rhombohedral NaPrSe$_2$ (R$\bar{3}$m) by ML-r2SCAN+rVV10 => hole mass 0.97 m_e
K2NaCa2MoSi7O19(OH) (P-1) by ML-r2SCAN meta-GGA => hole mass 22.0 m_e
MgTa2V2O9 (P21/c) by ML-r2SCAN+U => hole mass 14.5 m_e
orthorhombic K$_2$TlBr$_3$ (Immm) by ML-r2SCAN+rVV10 => hole mass 1.24 m_e
rhombohedral BaV$_2$Cr$_2$TcO$_9$ (R3m) by ML-r2SCAN+U => hole mass 5.2 m_e
monoclinic Cs$_2$YGaCl$_6$ (P2$_1$/c) by ML-r2SCAN+rVV10 => hole mass 1.22 m_e
triclinic C$_7$H$_{14}$ClF$_{10}$O$_6$Sm (P$\bar{1}$) by ML-r2SCAN+rVV10 => hole mass 23.3 m_e
orthorhombic C$_{10}$H$_8$N$_2$S$_2$ (C222$_1$) by ML-r2SCAN+rVV10 => hole mass 5.7 m_e
tetragonal BaCePa$_2$O$_8$ (I$\bar{4}$m2) by ML-r2SCAN meta-GGA => hole mass 1.67 m_e
monoclinic Sb$_4$O$_5$Cl$_2$ (P2$_1$/c) by ML-r2SCAN+rVV10 => hole mass 1.79 m_e
trigonal Ca$_2$B$_2$S$_5$ (P$\bar{3}$m1) by ML-r2SCAN+rVV10 => hole mass 1.21 m_e
orthorhombic LaAuSnTe$_3$ (Cmcm) by ML-r2SCAN+rVV10 => hole mass 0.40 m_e
Na4HoTmCr2P2O16 (P-1) by ML-r2SCAN meta-GGA => hole mass 19.1 m_e
rhombohedral NaBiS$_2$ (R$\bar{3}$m) by ML-r2SCAN meta-GGA => hole mass 1.10 m_e
orthorhombic Rb$_3$VSe$_3$S (Pnma) by ML-r2SCAN+rVV10 => hole mass 2.50 m_e
orthorhombic MnUSe$_3$ (Cmcm) by ML-r2SCAN+rVV10 => hole mass 1.22 m_e
monoclinic Rb$_3$Sr$_2$PaS$_6$ (C2/m) by ML-r2SCAN+rVV10 => hole mass 3.14 m_e
trigonal BaLaYSe$_4$ (P3m1) by ML-r2SCAN+rVV10 => hole mass 0.86 m_e
triclinic Zr$_8$Sn$_{15}$TcO$_{47}$F (P1) by ML-r2SCAN meta-GGA => hole mass 21.4 m_e
monoclinic Sn$_5$O$_6$ (C2/m) by ML-r2SCAN+U => hole mass 0.98 m_e
triclinic BaCr(BO$_3$)$_2$ (P$\bar{1}$) by ML-r2SCAN+U => hole mass 2.98 m_e
SnRhI2Br3 (C2) by ML-r2SCAN+rVV10 => hole mass 1.22 m_e
Li14ZnSi4 (P1) by ML-r2SCAN meta-GGA => hole mass 0.51 m_e
monoclinic Ge$_7$H$_6$N$_2$ (P2$_1$) by ML-r2SCAN+rVV10 => hole mass 0.69 m_e
trigonal Cs$_2$PdBr$_4$F$_2$ (P3m1) by ML-r2SCAN+rVV10 => hole mass 1.98 m_e
triclinic C$_8$H$_{14}$N$_4$O (P$\bar{1}$) by ML-r2SCAN+rVV10 => hole mass 8.0 m_e
tetragonal Cs$_4$K$_4$RbPuCl$_{14}$ (I$\bar{4}$2d) by ML-r2SCAN+rVV10 => hole mass 12.0 m_e
tetragonal NaTlCdF$_6$ (P4$_2$nm) by ML-r2SCAN meta-GGA => hole mass 2.97 m_e
monoclinic K$_3$VO$_3$Se (P2$_1$/m) by ML-r2SCAN+rVV10 => hole mass 8.3 m_e
C12H12Cl3N2Sb (P-1) by ML-r2SCAN+rVV10 => hole mass 6.3 m_e
Ag2CdSnS4 (Pmn21) by ML-r2SCAN+rVV10 => hole mass 0.91 m_e
triclinic Cd(CH$_4$N$_2$O)$_2$(OCN)$_2$ (P$\bar{1}$) by ML-r2SCAN+rVV10 => hole mass 8.5 m_e